Estimated by a model fitted to DFT

rutile titanium dioxide (space group P4₂/mnm, tetragonal), arsenic–niobium complex (As(Ti)–Nb(Ti))
functional: ML-estimated DFT-HSE06
pairing energy (As(Ti)′ + Nb(Ti)× → (As(Ti)–Nb(Ti))′, positive = bound): 0.07 eV

sapphire (alumina), beryllium–tantalum complex (Be(Al)–Ta(Al))
functional: ML-DFT-HSE06
pairing energy (Be(Al)′ + Ta(Al)•• → (Be(Al)–Ta(Al))•, positive = bound): 1.32 eV

zircon-type hafnium silicate, gallium–beryllium complex (Ga(Si)–Beᵢ)
functional: ML-DFT-HSE06
pairing energy (Ga(Si)′ + Beᵢ′′ → (Ga(Si)–Beᵢ)′′′, positive = bound): 0.24 eV

hexagonal lanthanum oxide (space group P-3m1, trigonal), carbon–chromium complex (C(O)–Crᵢ)
functional: surrogate DFT-HSE06
pairing energy (C(O)′ + Crᵢ• → (C(O)–Crᵢ)×, positive = bound): 1.59 eV

alpha-tin monoxide, sodium–beryllium complex (Na(Sn)–Beᵢ)
functional: ML-estimated DFT-HSE06
pairing energy (Fermi level at the valence band maximum, positive = bound): 0.9 eV

alpha-quartz SiO2 (space group P3221), vacancy of O next to interstitial Cu
functional: estimated DFT-HSE06
pairing energy (V(O)× + Cuᵢ• → (V(O)–Cuᵢ)•, positive = bound): 0.85 eV

o-hafnium oxide (space group Pca2₁, orthorhombic), calcium–hydrogen complex (Ca(Hf)–Hᵢ)
functional: ML-estimated DFT-HSE06
pairing energy (Ca(Hf)× + Hᵢ• → (Ca(Hf)–Hᵢ)•, positive = bound): 0.34 eV

GaN (gallium nitride), strontium–vacancy complex (Sr(Ga)–V(N))
functional: surrogate DFT-HSE06
pairing energy (neutral pair from neutral constituents, positive = bound): 4.13 eV

sinoite (disilicon dinitride oxide), lithium–rhenium complex (Li(Si)–Re(Si))
functional: ML-predicted DFT-HSE06
pairing energy (Li(Si)′ + Re(Si)• → (Li(Si)–Re(Si))×, positive = bound): 2.34 eV

bixbyite indium oxide (space group Ia-3, cubic), chlorine–phosphorus complex (Cl(O)–P(In))
functional: estimated DFT-HSE06
pairing energy (Fermi level at the conduction band minimum, positive = bound): 0.73 eV

C (carbon) (space group Fd-3m, cubic), nitrogen–sodium complex (Nᵢ–Naᵢ)
functional: ML-DFT-HSE06
pairing energy (neutral pair from neutral constituents, positive = bound): 4.64 eV

AlN (aluminum nitride), sulfur–beryllium complex (S(N)–Beᵢ)
functional: ML-predicted DFT-HSE06
pairing energy (Fermi level in the middle of the gap, positive = bound): -1.17 eV

beta-gallium oxide, calcium–copper complex (Ca(Ga)–Cu(Ga))
functional: ML-DFT-HSE06
pairing energy (Ca(Ga)′ + Cu(Ga)′′ → (Ca(Ga)–Cu(Ga))′′′, positive = bound): -0.66 eV

hexagonal boron nitride, yttrium–sodium complex (Y(B)–Naᵢ)
functional: ML-DFT-HSE06
pairing energy (Fermi level at the conduction band minimum, positive = bound): 1.92 eV

InGaZnO₄ (IGZO) (space group P2/m, monoclinic), beryllium-on-gallium substitution paired with vanadium at an interstitial site, ordered arrangement of the alloy atoms
functional: ML-predicted DFT-HSE06
pairing energy (Fermi level at the conduction band minimum, positive = bound): 1.08 eV

monoclinic ZrO2 (space group P21/c), In on Zr's site next to Mo on Zr's site
functional: ML-estimated DFT-HSE06
pairing energy (In(Zr)′ + Mo(Zr)× → (In(Zr)–Mo(Zr))′, positive = bound): 0.09 eV